Machine-learning estimates, not calculations

rhombohedral Sb(0001) covered by fluorite-type NiSi2(110) by estimated r²SCAN+rVV10 => work of separation W_sep 0.68 J m-2
hexagonal Tc(0001) covered by hexagonal BaAg5(0001) by estimated r²SCAN+rVV10 => work of separation W_sep 2.62 J m-2
Fd-3m Ca2Ta2O7(100) on I-42m Cu2ZnGeS4(001) by estimated r²SCAN+rVV10 => work of separation W_sep 0.81 J m-2
hexagonal YCu5(11-21) covered by hexagonal Hf(0001) by estimated r²SCAN+rVV10 => work of separation W_sep 3.54 J m-2